| Compound | Space group | Case | Method | Result |
|---|---|---|---|---|
| ZnSn7Sb3As11 | Pm | (001) surface | an ML model of the study of adsorption in HSE06+D4 (starting from r²SCAN+rVV10's structures) | O adsorption energy (HSE06+D4) 1.1 eV |
| CoGe2Ni(111) | P4bm, no. 100 | - | ML-RPBE | adsorption energy of atomic oxygen at the GGA-RPBE level 0.5 eV |
| NTa2Zn(100) | I4/mcm, no. 140 | - | an ML model of the study of adsorption in HSE06 (starting from r²SCAN's structures) | E_ads(H) from HSE06 -1.0 eV |
| Pt2MnAl | I4/mmm | (114) surface | ML-DFT (r2SCAN) | DFT-r2SCAN H2O adsorption energy -0.7 eV |